Output of a DFT surrogate for real and hypothetical materials.

1. MgS–Ga0.6875In0.3125P heterointerface on a (001) InP substrate: ML-HSE06 with spin–orbit coupling (remark: this method failed a lab check) conduction band discontinuity ΔEc (positive if higher in In0.3125Ga0.6875P) -0.7 eV
2. a-P0.71Si0.17Zr0.12O2.35: ML-r2SCAN+rVV10 (remark: a learned potential made the glass) Young's modulus of elasticity 60 GPa
3. WB2/AlGaSb2(001) contact: ML-r2SCAN with HSE06 band edges (remark: this method failed a lab check) n-type barrier height 0.4 eV
4. a-Al0.46La0.27Ti0.27O1.64: ML-r²SCAN (remark: a learned potential made the glass) low-frequency dielectric constant 17